Machine-learning estimates, not calculations

crystal & space group & system & theory & pair binding energy (neutral pair from neutral constituents, isolated defects minus complex) [eV] \\
\hline
beta-SiC & - & Sn_C–V_C center & ML-hybrid DFT (HSE06) & 2.36 \\
bixbyite In2O3 & Ia-3 & Ti on In's site next to W on In's site & ML-predicted hybrid DFT (HSE06) & -0.51 \\